Neither calculated nor measured, every value below is a machine-learned model's estimate of what the named method would find. Some random noise has been added.

What does ML-estimated HSE give for the binding energy Eb for neutral pair from neutral constituents (isolated defects minus complex) of Zn at an interstitial site paired with a vacancy on the O sublattice in rutile (titanium dioxide)? 0.3 eV.
Estimated interfacial segregation energy (energy at the preferred interface site, taking the semiconductor interior as zero) for the Pt_i defect sitting between the amorphous Al2Mg2O5 film and the Si (100) surface (remark: an idealized interface; a learned potential made the glass) (ML-estimated r²SCAN): -1.5 eV.
The ML-estimated HSE prediction for the incremental binding energy (separate cluster and interstitial minus the combined complex, all neutral) of the complex formed when the Ag_i defect joins a complex of one vacancy and three Al on adjoining lattice sites in diamond-cubic Ge (Fd-3m) is 3.2 eV.
Here the separation energy per unit area (after relaxation, impurity kept on the side that minimizes the energy) for a film of Au (001) on rock salt-structured TiN (001) with nitrogen impurities at 8.7e14 cm⁻² at the interface (remark: not checked against measurements) is given by ML-estimated r²SCAN as about 0.5 J/m^2.
The E_bind (neutral pair from neutral constituents, energy cost of separating the pair) that ML-estimated HSE assigns to tantalum at an interstitial site neighboring a substitutional germanium dopant (Ta(i)–Ge(Si)) in Si-I is about 0.4 eV.
Note on Rh (111) deposited over sulfur at 1/3 monolayer coverage on HfO2 (001) (baddeleyite type) (remark: not checked against measurements): relaxed interfacial work of separation with ML-estimated r²SCAN is 0.01 J/m^2.
The ML-estimated HSE prediction for the binding energy for neutral defects (positive if bound) of Mg on Ge's site next to interstitial Pt in diamond-cubic Ge (Fd-3m) is about 1.6 eV.
Applied to Be on Zn's site next to interstitial S in zinc-blende ZnS (F-43m), ML-estimated HSE gives the E_bind (> 0 is attractive) for neutral pair from neutral constituents as about 0.6 eV.
Here the impurity-modified work of separation for an overlayer of Rh (001) on O-terminated delafossite-structured PdCoO2 (0001) with titanium at a coverage of 1.00 ML at the buried interface (remark: this method has passed no lab check, and failed one on pairs that react) is given by ML-estimated r2SCAN+rVV10 as 6.62 J/m^2.
Within ML-estimated r²SCAN, the work of separation (relaxed, with the impurity staying on whichever surface gives the lower energy) for the Cr (110)/rock salt-structured NbN (001) boundary decorated with 1.7e14 carbon atoms per square centimetre (remark: not checked against measurements) comes to 2.6 J/m^2.
Method: ML-estimated r²SCAN; property: relaxed work of separation (impurity left on the energetically preferred surface); structure: HfO2 (001) (tetragonal zirconia type) covered first with an amount of carbon equivalent to 3/4 ML and then with Rh (001) (remark: not checked against measurements); value: 0.3 J/m^2.
The ML-estimated r²SCAN result for the interface segregation energy (lowest-energy interface site minus semiconductor bulk site) of substitutional bismuth at the Si (100) face beneath a layer of Eu (remark: an idealized interface) is -1.42 eV.
Within ML-estimated r²SCAN, the interface segregation energy (lowest-energy interface site minus semiconductor bulk site) for interstitial tungsten in the interfacial region of Ta2Si/SiGe (100) (remark: an idealized interface) comes to -2.6 eV.
Checked the ML-estimated r²SCAN relaxed work of separation (cost per unit area of detaching the film, with the impurity on the more favourable face) for Cd (0001)/Al2O3 (100) (β-gallia type) with titanium at an areal density of 3.1 nm^-2 between film and substrate (remark: not checked against measurements) and got 0.2 J/m^2.
The ML-estimated HSE functional places the binding energy (positive if they attract) (between neutral defects) for gold substituting for gallium next to a sulfur interstitial in beta-Ga2O3 (C2/m, monoclinic) at 2.2 eV.
[ML-estimated r²SCAN] The dopant segregation energy (best interface site relative to the semiconductor interior, negative if the interface is preferred) for the Pd/Si (111) heterointerface hosting germanium at a site normally held by Si (remark: an idealized interface) is about 0.1 eV.
